Values estimated by a neural network (not calculations):

Zr<sub>8</sub>Sn(010) surface in Cmcm | ML-BEEF-vdW, on RPBE's structures | BEEF-vdW sulfur adsorption energy E<sub>ads</sub> -3.58 eV
GdGa2 in Fd-3m, (311) surface | ML-RPBE | ΔE<sub>ads</sub>(CO) at the RPBE level -1.05 eV
YAl(221) surface in Cmcm | ML-r²SCAN | adsorption energy E<sub>ads</sub> of H at the r2SCAN level -0.98 eV
Mn<sub>3</sub>IrO(011) surface in Cmcm | ML-RPBE | ΔE<sub>ads</sub>(OH) at the RPBE level -0.64 eV
CrGa<sub>4</sub>Ge(001) surface in P4<sub>2</sub>/mbc | an ML model of the study of adsorption in HSE06 (starting from r²SCAN+rVV10's structures) | hybrid-DFT (HSE06) adsorption energy for *O 0.23 eV
NbCr3Ga8Ni12 in P-6m2, (20-21) surface | ML-RPBE | adsorption energy of atomic hydrogen at the GGA-RPBE level -0.70 eV
Li<sub>4</sub>Nb<sub>3</sub>Cu<sub>9</sub>(110) surface in P-43m | ML-RPBE | adsorption energy of atomic hydrogen at the GGA-RPBE level -0.71 eV
TbBe3Al20Rh24 in Cm, (110) surface | ML-RPBE | adsorption energy of atomic nitrogen at the GGA-RPBE level 0.02 eV
Ce<sub>2</sub>WC<sub>2</sub>(211) surface in P4<sub>2</sub>/mnm | ML-RPBE | adsorption energy of atomic oxygen at the GGA-RPBE level -2.75 eV
MnRh<sub>3</sub>Sb<sub>4</sub>(110) surface in C2/c | ML-RPBE | adsorption energy of atomic carbon at the GGA-RPBE level 3.33 eV
Mn<sub>2</sub>CrNbO<sub>6</sub>(120) surface in P2<sub>1</sub> | an ML model of the study of adsorption in HSE06+D4 (starting from r²SCAN's structures) | S adsorption energy (HSE06+D4) -0.62 eV
CuFe<sub>3</sub>(102) surface in I4/mmm | ML-r²SCAN | NH<sub>3</sub> adsorption energy (r2SCAN) -0.88 eV
Nb5Se4 in I4/m, (110) surface | an ML model of the study of adsorption in HSE06+D4 (starting from r²SCAN+rVV10's structures) | ΔE<sub>ads</sub>(CO) at the HSE06-D4 level -1.21 eV
Ru<sub>3</sub>AlSi<sub>2</sub>(010) surface in Cmmm | ML-RPBE | adsorption energy of atomic hydrogen at the GGA-RPBE level -0.19 eV
MnNb<sub>2</sub>VRe<sub>2</sub>C(331) surface in Fd-3m | ML-r²SCAN | OH adsorption energy (r2SCAN) -2.07 eV
scheelite HfGeO<sub>4</sub>(001) surface | an ML model of the study of adsorption in HSE06 (starting from r²SCAN's structures) | HSE06 adsorption energy of OH 2.03 eV
Pt<sub>8</sub>Sn<sub>2</sub>Cu(10-1) surface in C2/m | ML-RPBE | adsorption energy of atomic hydrogen at the GGA-RPBE level -0.42 eV
Ge<sub>2</sub>Te<sub>5</sub>(001) surface in C2/c | ML-RPBE | ΔE<sub>ads</sub>(CO) at the RPBE level 0.07 eV
Ba<sub>3</sub>VNb<sub>2</sub>O<sub>9</sub>(01-12) surface in P-3m1 | an ML model of the study of adsorption in HSE06 (starting from r²SCAN's structures) | hybrid-DFT (HSE06) adsorption energy for *S -0.98 eV
Fe(CO<sub>3</sub>)(O<sub>2</sub>) in P1, (101) face | ML-RPBE | ΔE<sub>ads</sub>(H<sub>2</sub>O) at the RPBE level -0.59 eV
Pb<sub>3</sub>Zn<sub>2</sub>Si<sub>4</sub>(001) surface in C2 | ML-BEEF-vdW, on RPBE's structures | BEEF-vdW hydrogen adsorption energy E<sub>ads</sub> -0.02 eV
ordered Al<sub>0.5</sub>In<sub>0.5</sub>Ni(110) surface in Fm-3m | ML-RPBE | adsorption energy of atomic oxygen at the GGA-RPBE level -0.27 eV
Ba<sub>2</sub>Rh<sub>2</sub>In(001) surface in C2/c | ML-RPBE | adsorption energy of atomic hydrogen at the GGA-RPBE level -0.60 eV
Ti<sub>3</sub>C<sub>2</sub>N(10-14) surface in P-3m1 | an ML model of the study of adsorption in HSE06 (starting from r²SCAN's structures) | hybrid-DFT (HSE06) adsorption energy for *H -0.26 eV
NbNiSi<sub>2</sub>(001) surface in Pnma | ML-r²SCAN | adsorption energy E<sub>ads</sub> of H at the r2SCAN level -0.48 eV
YPt<sub>8</sub>Cu<sub>4</sub>(112) surface in I4/mmm | ML-RPBE | adsorption energy of atomic hydrogen at the GGA-RPBE level -0.51 eV
HfC(100) surface in Fm-3m | ML-r²SCAN | adsorption energy E<sub>ads</sub> of S at the r2SCAN level -1.26 eV
NbTaSi(11-21) surface in P-62m | ML-r²SCAN | adsorption energy E<sub>ads</sub> of F at the r2SCAN level -2.38 eV
LiAlGe(311) surface in F-43m | ML-RPBE | adsorption energy of atomic oxygen at the GGA-RPBE level -1.18 eV
ZnYLaO4 in Pnma, (100) surface | an ML model of the study of adsorption in HSE06 (starting from r²SCAN's structures) | HSE06 adsorption energy of CO -0.45 eV
Ag<sub>6</sub>PtF<sub>12</sub>(11-23) surface in R-3 | an ML model of the study of adsorption in HSE06 (starting from r²SCAN's structures) | hybrid-DFT (HSE06) adsorption energy for *H -1.35 eV
La<sub>2</sub>MgRh<sub>4</sub>Ge<sub>3</sub>(100) surface in P-4m2 | ML-r²SCAN | adsorption energy E<sub>ads</sub> of S at the r2SCAN level -2.63 eV